ML-r2SCAN predicts that InWCa3As5 (space group P4/m) has a formation energy from the elements of -0.7 eV per atom.